Properties predicted by machine learning for real and hypothetical materials (not first-principles results):

RbBi(STiN)₄ (P2₁2₁2, orthorhombic)
functional: ML-HSE
bandgap calculated with spin–orbit coupling (SOC): 1.2 eV

cubic CaF₂(110)/tetragonal CuGaSe₂(101) interface
functional: ML-r2SCAN+rVV10
dipole-induced potential shift at the interface: -1.6 eV

SrCdIn4O8 (P1)
functional: ML-r²SCAN
phonon zero-point energy E_ZP: 55 meV atom⁻¹

Y₆Hf₃Ti₂B₉Pb₂O₃₃ (C2/c, monoclinic)
functional: ML-r2SCAN+U and HSE06
electronic polarizability volume: 51 Å³ per formula unit